NiCo2Hf3 (space group Cmmm) / ML-r²SCAN / plasma energy ħω_p 4.20 eV
PtMg2Sr (space group Cmcm) / ML-r²SCAN / heat of formation -0.64 eV/atom
CdSe0.8125Te0.1875/Hg0.0625Zn0.9375Te heterostructure on a (110) CdTe substrate / ML-HSE06+SOC (remark: this method failed a lab check) / valence band offset ΔE_v (positive if lower in Hg0.0625Zn0.9375Te) -0.51 eV
VNbCu6Se8 (space group P-42m), vanadium-on-selenium antisite defect / ML-HSE (remark: further charges may be stable) / charge-state transition level (−/0) referenced to the VBM 1.15 eV